| Compound | Space group | Method | Remark | Result |
|---|---|---|---|---|
| a-Si0.95B0.05O0.297N1.118 | - | ML-r²SCAN+rVV10 | a learned potential made the glass | density 2.91 g cm⁻³ |
| Pb3SeCl8 | R-3m | ML-r²SCAN+rVV10 | - | valence-band hole effective mass 3.5 m₀ |